Crystal  Space group  Case  Functional  Remark  Result
amorphous Si77Al16Ca7 oxide  -  -  ML-r²SCAN+rVV10  a learned potential made the glass  density 2.36 g/cm³
Sr5VN5  Pbcm  Sr migration by the vacancy mechanism, charge: 2, path: the easiest  ML-HSE06 on a learned potential's paths  -  migration barrier 0.97 eV
non-crystalline Se0.37Te0.35W0.21Si0.07  -  -  ML-r²SCAN+rVV10  a learned potential made the glass  formation energy -0.26 eV/atom
HfMn2Ni9  P4/mmm  (001) surface  ML-RPBE  -  adsorption energy of HCOO by RPBE -1.57 eV
interface between CuAu(101) and scheelite-structured LiYF4(101)  -  -  ML-r²SCAN+rVV10 with HSE06 band edges  -  electron barrier 4.54 eV
MoB2S4  P63/mmc  -  ML-r²SCAN+rVV10  -  predicted band gap 1.42 eV
CsLa3O6(0001)  R-3, #148  -  ML-r²SCAN  -  ionization energy 2.95 eV
H27C21N2O  Fdd2, #43  -  ML-r²SCAN+rVV10  -  formation energy -0.06 eV/atom